Task: estimate the ML-HSE06 result for the (0001) surface plane of TaScSeO6 (P-31c) (from the bulk band edges).
Answer: ionization potential 7.39 eV